| crystal | space group | system | functional | remark | result |
|---|---|---|---|---|---|
| CuRh$_4$Mg$_3$(01$\bar{1}$8) surface | R$\bar{3}$m | - | ML-r2SCAN | - | work function 4.37 eV |
| SnAg$_2$CdSe$_2$S$_2$ | I$\bar{4}$ | - | ML-r2SCAN | - | formation energy -0.43 eV per atom |
| Ga$_2$AgY$_2$ | P4/mbm | - | ML-PBEsol | - | formation energy -0.58 eV per atom |
| P6/mmm YSi2(10-10) on R-3c InF3(0001) | - | - | ML-r2SCAN+rVV10 with HSE06 band edges | this method failed a lab check | electron barrier 0.69 eV |
| MgCs$_2$S$_3$ | C2/m | - | ML-r2SCAN+rVV10 | - | electron effective mass 0.96 electron masses |
| AlLiP$_2$Se$_6$(0001) surface | P$\bar{3}$1c | - | ML-r2SCAN+rVV10 | - | surface energy 0.12 J/m² |
| In0.1875Al0.125Ga0.6875As/In0.5Al0.5P on GaAs(001) | - | - | ML-HSE06 with spin–orbit coupling | this method failed a lab check | hole barrier from the first layer into the second 0.78 eV |
| Sr0.5Pb0.5TiO3/NaSbO3 on Sr0.5Pb0.5Zr0.25Ti0.75O3(001) | - | - | an ML model of a dielectric-dependent hybrid with spin–orbit coupling | this method failed a lab check | hole barrier from the first layer into the second 1.70 eV |
| K3Sr2Ca2Bi3F20 | Amm2 | - | ML-r2SCAN | - | estimated band gap 5.26 eV |
| Mo$_2$Sm$_2$N$_3$ | P2$_1$/c | neutral N-site vacancy, N-rich | ML-r2SCAN | - | formation energy 2.95 eV |
| orthorhombic iron diphosphide (010) on top of triclinic calcium pyrovanadate (001) | - | - | ML-r2SCAN+rVV10 | this method failed a lab check | work of separation 0.77 J/m² |
| non-crystalline 56P$_2$O$_5$–44Al$_2$O$_3$ (mol%) | - | - | ML-r2SCAN with HSE06's shift | a learned potential made the glass; this method failed a lab check | estimated Tauc gap 7.19 eV |
| YPtSbO6 | P312 | - | ML-r2SCAN, quasi-harmonic to first order | - | mean linear thermal expansion at 300 K by r2SCAN 4.0 10⁻⁶/K |
| AuFrH$_2$ | R$\bar{3}$m | - | ML-r2SCAN | - | electron effective mass 0.47 electron masses |
| V$_2$O$_5$ | I$\bar{4}$2d | - | ML-r2SCAN and r2SCAN+rVV10 | - | static dielectric constant 21.6 |
| InHf$_4$Pd | P4/mmm | - | ML-r2SCAN | - | estimated band gap 0.00 eV |